Surrogate-model predictions

[estimated r²SCAN] orthorhombic HfO2 (Pca2_1), migration of the Ru interstitial, polar orthorhombic, doubly positive: migration barrier = 3.11 eV
[ML-predicted r²SCAN] cubic Sc2O3 (Ia-3), migration of the Zr interstitial, bixbyite, net charge 0: migration barrier = 1.93 eV
[ML-estimated r²SCAN] cubic NiSi2 (Fm-3m), diffusion of Ni-site Sc via Ni vacancies, fluorite-type: migration barrier = 3.35 eV
[ML-estimated r²SCAN] ZnSe, migration of the P interstitial, singly positive: migration barrier = 0.79 eV
[ML-estimated r²SCAN] Nb, diffusion of Nb-site B via Nb vacancies: migration barrier = 1.16 eV
[ML-predicted r²SCAN] InGaAs2 (P-4m2), Se migration by the interstitial mechanism, ordered zinc-blende, charge +1: migration barrier = 0.71 eV
[surrogate r²SCAN] rhombohedral YOF (R-3m), migration of the As interstitial, rhombohedral, singly positive: migration barrier = 1.44 eV
[ML-r²SCAN] hexagonal SiC (P6_3mc), diffusion of Si-site Zn via Si vacancies, 4H, net charge 0: migration barrier = 4.69 eV
[surrogate r²SCAN] AlAs, migration of the Mo interstitial, singly positive: migration barrier = 1.55 eV
[surrogate r²SCAN] cubic BAs (F-43m), migration of the I interstitial, zinc-blende, singly positive: migration barrier = 1.88 eV
[ML-r²SCAN] tetragonal ZrO2 (P4_2/nmc), migration of the Ge interstitial, tetragonal, doubly positive: migration barrier = 1.82 eV
[ML-HSE] Si3N4 (P63/m), P migration by the vacancy mechanism, β-phase, on N's site, paired with a vacancy of N, charge +3: migration barrier = 4.02 eV
[ML-predicted r²SCAN] tetragonal GeO2 (P4_2/mnm), migration of the Mn interstitial, rutile, doubly positive: migration barrier = 0.38 eV
[ML-estimated r²SCAN] SiGe (F-43m), Fe migration by the interstitial mechanism, ordered zinc-blende, charge +2: migration barrier = 0.65 eV
[ML-predicted r²SCAN] orthorhombic Si2N2O (Cmc2_1), migration of the Mg interstitial, orthorhombic, net charge 0: migration barrier = 0.68 eV
[estimated r²SCAN] Si, migration of the Ti interstitial, doubly positive: migration barrier = 1.52 eV
[ML-estimated r²SCAN] In2O3 (Ia-3), H migration by the interstitial mechanism, bixbyite, charge -1: migration barrier = 1.33 eV
[ML-HSE] tetragonal HfSiO4 (I4_1/amd), migration of the Ar interstitial, zircon-type, net charge 0: migration barrier = 0.14 eV
[surrogate HSE] rhombohedral LaAlO3 (R-3c), migration of the B interstitial, rhombohedral, singly negative: migration barrier = 1.77 eV
[surrogate r²SCAN] Ru, diffusion of Ru-site Li via Ru vacancies: migration barrier = 1.89 eV
[estimated r²SCAN] cubic Cu2O (Pn-3m), migration of the Si interstitial, cuprite, net charge 0: migration barrier = 0.52 eV
[surrogate r²SCAN] tetragonal TiO2 (I4_1/amd), migration of the I interstitial, anatase, singly negative: migration barrier = 0.98 eV
[ML-estimated HSE] hexagonal BeO (P6_3mc), diffusion of Be-site Nb via Be vacancies, wurtzite, doubly negative: migration barrier = 2.36 eV
[ML-estimated HSE] tetragonal ZrSiO4 (I4_1/amd), migration of the Pt interstitial, zircon-type, singly positive: migration barrier = 0.67 eV